Surrogate-model predictions for materials that may not exist (not simulated directly):

When a-(Y<sub>0.78</sub>Bi<sub>0.22</sub>)<sub>2</sub>O<sub>3</sub> is calculated with ML-r2SCAN+rVV10 (remark: a learned potential made the glass), the density is 6.04 g cm⁻³.
We ran ML-DFT (r2SCAN) on amorphous cobalt-tantalum-phosphorus alloy (70 at.% Co, 23 at.% Ta and 7 at.% P) (remark: a learned potential made the glass) and found that its density is 11.49 g cm⁻³.
When amorphous magnesium-tellurium-selenium (31 at.% Mg, 56 at.% Te and 13 at.% Se) is calculated with ML-r2SCAN with HSE06's shift (remark: a learned potential made the glass; this method failed a lab check), the predicted optical band gap (Tauc) is 1.46 eV.
We ran ML-DFT (r2SCAN) on V<sub>6</sub>MoRh in Cmmm and found that its free-carrier plasma frequency is 5.08 eV.